InCu4Y (F-43m) by ML-r2SCAN meta-GGA => plasma frequency 1.30 eV